Al, single cobalt impurity atom; ML-r2SCAN; heat of solution from its element: -0.71 eV
Ba1 In2 O6 Sr2 (I4/mmm); ML-HSE06; predicted band gap: 2.19 eV
1L-SnS supported on aluminum (111); ML-r2SCAN+rVV10 with HSE06 band edges (remark: this method failed a lab check); electron barrier: 0.84 eV
O1 Se7 Zn8 (F4̄3m), Se vacancy, in the growth that favours it most; ML-r2SCAN with HSE06 band edges (remark: further charges may be stable); formation energy with Fermi level in mid gap: 1.11 eV
amorphous Ti₁₈.₉Si₁₁.₂Zn₄.₉O₆₅; ML-r2SCAN+rVV10 (remark: a learned potential made the glass); formation energy: -2.99 eV/atom
F6 K2 Tl1 Y1 (Fm3̄m); ML-r2SCAN; predicted band gap: 5.14 eV
Cd3 Er1 In1 O21 Pd3 Sn6 (R3m), at 300 K; ML-r2SCAN; isotopically pure lattice thermal conductivity: 3.12 W/(m K)
Ag1 In1 Se3 Zn1 (Cm), (010) surface; ML-r2SCAN+rVV10; ionization energy: 5.76 eV
amorphous GeSiSbTe (atomic ratio Ge:Si:Sb:Te = 19:14:5:62); ML-r2SCAN with HSE06's shift (remark: a learned potential made the glass; this method failed a lab check); predicted Tauc gap: 0.73 eV
cubic LiTl (110) contact to cubic indium phosphide (110); ML-r2SCAN+rVV10 with HSE06 band edges (remark: this method failed a lab check); electron barrier: 0.28 eV
As2 S1 Se2 (P2₁/c); ML-r2SCAN; predicted band gap: 1.35 eV
Al5 Ga12 Zn2 (C2/m); ML-r2SCAN; plasma frequency: 6.48 eV
silicon (001) contacted by NbAu₂, with interfacial Ba; ML-r2SCAN with HSE06 band edges (remark: this method failed a lab check); electron barrier: 0.35 eV
S1 Te1 Zn2 (Cm); ML-HSEsol; electronic permittivity: 6.41
Mg2ScZnIn3Ni2Pd3 (P-3); ML-r2SCAN; predicted band gap: 0.00 eV
Mo3 S6 Se2 W1 (P1); ML-r2SCAN+rVV10; mean electron mass: 0.69 m_e
cubic Co₂MnSi (111) contact to cubic aluminum antimonide (110); ML-r2SCAN+rVV10 with HSE06 band edges (remark: this method failed a lab check); electron barrier: 0.94 eV
Hg1 P15 (P1̄); ML-r2SCAN+rVV10 (remark: without LO-TO splitting); top optical phonon: 484 cm-1
AgZn3AlTeS4 (P1), Al on Zn's site, in the growth that favours it most; ML-r2SCAN+rVV10 with HSE06 band edges (remark: further charges may be stable); formation energy with Fermi level in mid gap: 0.36 eV
Al1 Bi1 Mg6 (Amm2); ML-r2SCAN+D4; predicted band gap: 0.00 eV
Cl1 Na1 O3 (R3c); ML-HSE06; electronic permittivity: 2.28
R-3 Ba2BiSbO6(10-11) on Pm-3m BaSiO3(100); ML-r2SCAN+rVV10 with HSE06 band edges; valence offset (film less substrate): 1.38 eV
amorphous Ti83Y13Si4 oxynitride with 35% N; ML-r2SCAN+rVV10 (remark: a learned potential made the glass); Young's modulus: 149 GPa
Al1 Re6 Si5 Zr6 (P6̄2m); ML-r2SCAN; predicted band gap: 0.00 eV